Machine-learning estimates, not calculations

Formula	Case	Method	Diffusion barrier [eV]
4H-SiC	As_i^+1	estimated r2SCAN	2.35